Predictions of a model fitted to DFT for possibly hypothetical materials (not calculations)

When an isolated Nb solute atom in gallium (Ga) (space group Fm-3m) is calculated with ML-DFT-r2SCAN, the E_sol relative to the pure solute element is -0.50 eV.
We ran ML-r²SCAN+rVV10 on Zr-terminated SrZrO3 (101) with a Co (0001) overlayer (remark: this method failed a lab check) and found that its W_sep is 1.51 J m-2.
When Na3In2AlSe6 (space group C2) is calculated with ML-r²SCAN and r²SCAN+rVV10, the ion-clamped dielectric constant is 5.13.
We ran ML-DFT-r2SCAN on the Ba13Mg12Rh2Au14 (001) surface (space group P4/nmm) and found that its work function φ is 2.13 eV.
We ran ML-DFT-r2SCAN on Ti3VB2N2 (space group P3m1) and found that its shear modulus is 192 GPa.
We ran ML-r²SCAN+rVV10 on the neutral Pd vacancy (V_Pd) in CaZr3PdS11 (space group P1) (Pd-rich chemical potentials) and found that its ΔE_f is 1.83 eV.
We ran an ML model of a dielectric-dependent hybrid + SOC on Sr0.5Ca0.5SnO3/Ba0.5Ca0.5TiO3 on LaScO3(001) (remark: this method failed a lab check) and found that its conduction band discontinuity ΔE_c (positive if higher in Ba0.5Ca0.5TiO3) is -0.26 eV.
When non-crystalline (Al2O3)0.321(MgO)0.314(SiO2)0.257(Ta2O5)0.107 is calculated with ML-DFT-r2SCAN (remark: a learned potential made the glass), the predicted band gap including tail states is 4.08 eV.
When Zr2ON2 (space group R-3m) is calculated with ML-evGW0, the predicted VBM–CBM gap is 2.86 eV.
When Ba2SrMgSe2S3 (space group P21/m) is calculated with ML-r²SCAN+rVV10, the shear modulus is 19.4 GPa.
We ran ML-r²SCAN+rVV10 on C4H8F2O6Pb2S2 (space group C2/c) and found that its predicted VBM–CBM gap is 5.02 eV.
We ran ML-DFT-r2SCAN on PbZrO4 (space group I41md) (300 K) and found that its isotopically pure κ_ph is 9.9 W/m-K.
When SrMg2Sb2 (space group P-3m1) is calculated with ML-DFT-r2SCAN, the isotropic average of the lattice thermal conductivity tensor at 300 K without isotopic disorder (phonon Boltzmann equation, r2SCAN meta-GGA) is 7.1 W/m-K.
When CaZr0.25Ti0.75O3/NaTa0.5Sb0.5O3 on KNbO3(001) is calculated with an ML model of a dielectric-dependent hybrid + SOC (remark: this method failed a lab check), the valence band discontinuity ΔE_v (positive if higher in CaZr0.25Ti0.75O3) is 0.42 eV.
When ZrInGaH2Se4 (space group I4mm) (at 300 K) is calculated with ML-r²SCAN+rVV10, the isotopically pure κ_ph is 2.56 W/m-K.
When GeSiS3 (space group C2/m) is calculated with ML-r²SCAN+rVV10 (remark: without LO-TO splitting), the highest optical phonon frequency at Γ is 568 cm⁻¹.
We ran ML-DFT-r2SCAN on Cu8HgIn2 (space group C2/m) and found that its E_f is 0.05 eV per atom.
When Zn_i diffusion in AgRhZn3 (space group P4/nmm) (path: the easiest) is calculated with ML-r²SCAN on a learned potential's paths, the migration energy barrier is 0.27 eV.
When the GaAs/Ge0.875Sn0.125 heterojunction on a (001) Si0.75Ge0.25 substrate is calculated with ML-HSE06 + SOC (remark: this method failed a lab check), the conduction band discontinuity ΔE_c (positive if higher in Ge0.875Sn0.125) is -0.13 eV.
When Mn2Al3In3Se3S10 (space group I4) is calculated with ML-r²SCAN+rVV10, the E_f is -0.92 eV per atom.
When interstitial Si in SrCa3Si2 (space group Pmc21) is calculated with ML-DFT-HSE06 (remark: further charges may be stable), the (0/+) defect level above the top of the valence band is 0.51 eV.
We ran ML-DFT-r2SCAN on Ni5BaP (space group P4/mmm) and found that its predicted VBM–CBM gap is 0.00 eV.
We ran ML-DFT-r2SCAN on the (0001) surface of ScRu3Sn2 (space group P-3m1) and found that its work function φ is 4.18 eV.
We ran ML-DFT-r2SCAN on one cobalt and one palladium atom with their lattice sites swapped in Nb6PdCo3 (space group P21/m) (charge: 0) and found that its formation energy of a pair of neighbouring anti-site defects is -0.18 eV.